Surrogate-model predictions for possibly hypothetical materials

monoclinic TlSrPSe<sub>4</sub> (space group P2<sub>1</sub>/m)
functional: ML-r2SCAN+rVV10
remark: without LO-TO splitting
highest zone-center phonon: 429 cm-1

orthorhombic ordered Cs<sub>0.375</sub>Na<sub>2.625</sub>Ta<sub>0.875</sub>Nb<sub>0.125</sub>O<sub>4</sub> (space group Pmc2<sub>1</sub>)
functional: ML-r²SCAN
remark: without LO-TO splitting
highest zone-center phonon: 860 cm-1